Machine-learning estimates, not calculations

fcc Ag(100) deposited on hcp Os(10-11) | ML-predicted r2SCAN+rVV10 | separation work 3.24 J/m2
P42/mnm RuO2(110) on Fm-3m Ni(111) | ML-predicted r2SCAN+rVV10 | separation work 2.3 J/m2
Fm-3m SrO(100) on P-4m2 Si3Ge(110) [diamond structure (100)] | ML-predicted r2SCAN+rVV10 | separation work 0.92 J/m2
rhombohedral Ni3S2(10-11) deposited on cubic TiPtGe(110) | ML-predicted r2SCAN+rVV10 (remark: this method failed a lab check: work of separation) | separation work 2.16 J/m2
Pt(001) on top of aluminium diboride-type YB2(10−11) | ML-predicted r2SCAN+rVV10 (remark: this method has passed no lab check, and failed one on pairs that react) | ideal work of separation (W_sep) 4.41 J/m2
fcc Au(100) deposited on tetragonal PdS(100) | ML-predicted r2SCAN+rVV10 (remark: this method failed a lab check: work of separation) | separation work 1.49 J/m2
bcc Ta(100) deposited on cubic Si(100) | ML-predicted r2SCAN+rVV10 (remark: this method failed a lab check: work of separation) | separation work 4.43 J/m2
cubic YPd3(111) deposited on tetragonal AlInAs2(100) [zincblende (110)] | ML-predicted r2SCAN+rVV10 (remark: this method failed a lab check: work of separation) | separation work 1.91 J/m2
cubic LaZn(100) deposited on orthorhombic CsO(011) | ML-predicted r2SCAN+rVV10 (remark: this method failed a lab check: work of separation) | separation work 0.3 J/m2
C15 NdMg2(100) deposited on cubic Ti2C(100) | ML-predicted r2SCAN+rVV10 | separation work 2.33 J/m2
1T-PtTe2(0001) deposited on cubic CsF(110) | ML-predicted r2SCAN+rVV10 (remark: this method failed a lab check: work of separation) | separation work 0.23 J/m2
Pm-3n V3Si(100) on R-3m TlBiTe2(10-14) | ML-predicted r2SCAN+rVV10 (remark: this method failed a lab check: work of separation) | separation work 2.36 J/m2
cubic GaN(111)B deposited on hexagonal Al5C3N(0001) | ML-predicted r2SCAN+rVV10 | separation work 2.17 J/m2
InSe(0001) [P6_3/mmc] deposited on zinc-blende BeTe(110) | ML-predicted r2SCAN+rVV10 | separation work 0.16 J/m2
stannite Cu2CdSnTe4(001) deposited on cubic ZnFe2O4(100) | ML-predicted r2SCAN+rVV10 | separation work 1.02 J/m2
Pm-3m TbMg(100) on Pm-3m BaSnO3(100) | ML-predicted r2SCAN+rVV10 (remark: this method failed a lab check: work of separation) | separation work 3.78 J/m2
tetragonal TiAl3(101) deposited on trigonal Ti2O(10-10) | ML-predicted r2SCAN+rVV10 | separation work 3.86 J/m2
cubic TiN(100) deposited on trigonal Sc2C(10-10) | ML-predicted r2SCAN+rVV10 | separation work 1.58 J/m2
P4/mmm SrNb4O6(001) on P-6m2 WC(10-10) | ML-predicted r2SCAN+rVV10 | separation work 2.93 J/m2
α-Ga(111) deposited on cubic Ar(111) | ML-predicted r2SCAN+rVV10 (remark: this method failed a lab check: work of separation) | separation work 0.19 J/m2
monoclinic Ni5Ge3(110) deposited on cubic ScS(100) | ML-predicted r2SCAN+rVV10 | separation work 1.85 J/m2
tetragonal LuPO4(110) deposited on hexagonal MoSe2(0001) | ML-predicted r2SCAN+rVV10 | separation work 0.32 J/m2
orthorhombic PtGe2(010) deposited on monoclinic As2Te3(100) | ML-predicted r2SCAN+rVV10 (remark: this method failed a lab check: work of separation) | separation work 0.51 J/m2
hexagonal PdTe(10-10) deposited on tetragonal Cu2CdSiTe4(001) | ML-predicted r2SCAN+rVV10 (remark: this method failed a lab check: work of separation) | separation work 0.55 J/m2
cubic HfB12(100) deposited on hexagonal Ta2GaC(0001) | ML-predicted r2SCAN+rVV10 | separation work 5.13 J/m2
WC-type ZrTe(11-20) deposited on cubic SiC2N4(110) | ML-predicted r2SCAN+rVV10 (remark: this method failed a lab check: work of separation) | separation work 0.88 J/m2
L21 Co2MnAl(111) deposited on rhombohedral RbHoS2(0001) | ML-predicted r2SCAN+rVV10 (remark: this method failed a lab check: work of separation) | separation work 0.4 J/m2
orthorhombic Sc2Se3(001) deposited on tetragonal CdZnTe2(100) [zincblende (110)] | ML-predicted r2SCAN+rVV10 | separation work 0.38 J/m2
Na(110) on top of rock salt-type VC(110) | ML-predicted r2SCAN+rVV10 (remark: this method has passed no lab check, and failed one on pairs that react) | ideal work of separation (W_sep) 1.82 J/m2
wolframite InNbO4(110) deposited on spinel MgSc2S4(110) | ML-predicted r2SCAN+rVV10 | separation work 1.42 J/m2
Ta(110) on RuB2(210) (ruthenium diboride structure) | ML-predicted r2SCAN+rVV10 (remark: this method has passed no lab check, and failed one on pairs that react) | ideal work of separation (W_sep) 5.04 J/m2
Pm-3m ScPt3(110) on Fm-3m BaO(100) | ML-predicted r2SCAN+rVV10 (remark: this method failed a lab check: work of separation) | separation work 1.79 J/m2